| Crystal | Symmetry | Method | Bulk modulus B_0 [GPa] |
|---|---|---|---|
| orthorhombic CrRu2Ir5 | Cmc21, orthorhombic | ML-DFT (r2SCAN) | 334 |
| trigonal Cu2GaSnTe4 | P-3m1, trigonal | ML-r2SCAN+rVV10 | 50.5 |
| rhombohedral BaNi2Mn3 | R3m, rhombohedral | ML-DFT (r2SCAN) | 59 |
| orthorhombic Zr2Ga2CuSn6 | Amm2, orthorhombic | ML-DFT (r2SCAN) | 81 |
| monoclinic Sm2SiO5 | P21/c, monoclinic | ML-r2SCAN+rVV10 | 134 |
| cubic ZrO (zirconium(II) oxide) | Pm-3m, cubic | ML-r2SCAN+rVV10 | 219 |
| triclinic Y11Nb4TcO28 | P1, triclinic | ML-DFT (r2SCAN) | 157 |
| LaTaAsO | P4/nmm | ML-DFT (r2SCAN) | 100 |
| monoclinic ordered Cs0.5Li0.5GeI0.5Br2.5 | P21, monoclinic | ML-r2SCAN+rVV10 | 14.0 |
| triclinic Li7Ba3Mg3O3F13 | P1, triclinic | ML-DFT (r2SCAN) | 73 |
| tetragonal LaInO | P4/nmm, tetragonal | ML-r2SCAN+U | 53 |
| orthorhombic Y3Co2Sn7 | Cmmm, orthorhombic | ML-DFT (r2SCAN) | 80 |
| orthorhombic Mg2AgAl | Cmcm, orthorhombic | ML-DFT (r2SCAN) | 63 |
| hexagonal TiZnAu4 | P-6, hexagonal | ML-DFT (r2SCAN) | 151 |
| trigonal In2MoO6 | P321, trigonal | ML-r2SCAN+rVV10 | 167 |
| trigonal Hf10Zr5Al3Te6N12 | P3m1, trigonal | ML-DFT (r2SCAN) | 114 |